Estimates, from a fitted model

For each compound: ML-estimated Debye temperature [K]; ML-estimated polycrystalline shear modulus [GPa]; ML-estimated formation enthalpy [eV atom⁻¹]; ML-estimated Young's modulus [GPa]
As₀.₉₃Nb₂P₀.₀₇: 380, 90, -0.60, 240
AlVPt₂: 270, 72, -0.67, 190
La0.85Y0.15Ga2Rh2 (P4/nmm): 230, 32, -0.82, 90
F₂: 160, 3.5, -0.22, 9
Cs2Pd: 92, 4.8, -0.11, 13
La₀.₈Gd₀.₂RhC₂: 360, 60, -0.42, 150
Ru₇Au₃: 360, 110, 0.19, 290
NaCsO: 200, 12, -1.33, 32